Approximate values from a learned model (not first-principles results)

[ML-r2SCAN+rVV10] BaLaSe2Cl (P4/nmm): elastic constant (C12) = 34 GPa
[ML-r2SCAN+rVV10] Li₃SbS₄ (Pmn2₁): elastic constant (C12) = 25 GPa
[ML-r²SCAN] Y₂RhSi₂ (C2/m): elastic constant (C12) = 76 GPa
[ML-r²SCAN] ZrYSn (I4/mmm): elastic constant (C12) = 72 GPa
[ML-r²SCAN] ZrCoSb₅ (P4/mmm): elastic constant (C12) = 55 GPa
[ML-r²SCAN] Mn₂SnSb₂RuPt₁₀ (Pbam): elastic constant (C12) = 163 GPa
[ML-r²SCAN] La₁₂Sn₃GeSb₂ (P6̄2m): elastic constant (C12) = 34 GPa
[ML-r²SCAN] Ti₂₀Si₁₆SnC₃ (P3̄m1): elastic constant (C12) = 86 GPa
[ML-r2SCAN+rVV10] LaCuBi2TeSe (P1): elastic constant (C12) = 30 GPa
[ML-r²SCAN] HoPt (Cmcm): elastic constant (C12) = 92 GPa
[ML-r²SCAN] Tm3In3Cu7GeRh2 (P-3m1): elastic constant (C12) = 91 GPa
[ML-r²SCAN] Y₂Mn₈Al₂₁Ru₁₄Pt₉ (Cm): elastic constant (C12) = 112 GPa